Crystal & Symmetry & Case & Theory & Remark & Result \\
\hline
tetragonal BeF$_{3}$InSb$_{2}$Se$_{4}$ & I$\bar{4}$, #82 & - & ML-HSE06 & - & predicted bandgap energy 1.82 eV \\
monoclinic AgF$_{6}$H$_{8}$P$_{2}$V & C2/m, #12 & - & ML-r2SCAN+U & - & hole effective mass 10.4 m₀ \\
BiOBr monolayer supported on Ca$_{2}$N & - & - & ML-r2SCAN+rVV10 & - & energy per unit area to separate the interface into unrelaxed slabs 1.56 J m-2 \\
amorphous Hf94Ge6 oxide & - & - & ML-r2SCAN with HSE06's shift & a learned potential made the glass; this method failed a lab check & predicted Tauc gap energy E$_{T}$ 5.40 eV \\
orthorhombic CuNpPb$_{2}$S$_{5}$ & Cmc2$_{1}$, #36 & - & ML-r2SCAN & - & formation energy -0.94 eV/atom \\
R-3m CuRhO2(10-14) on Fm-3m NaI(100) & - & - & ML-r2SCAN+rVV10 & this method failed a lab check & work per unit area to separate the interface into two free surfaces 0.86 J m-2 \\
monoclinic Ge$_{2}$MgN$_{2}$Sr$_{2}$ & P2$_{1}$/m, #11 & (10$\bar{2}$) facet & ML-r2SCAN & - & γ$_{surf}$ 0.80 J m-2 \\
monoclinic C$_{14}$H$_{12}$FNS$_{4}$ & C2, #5 & - & ML-r2SCAN+rVV10 & - & hole effective mass 8.0 m₀ \\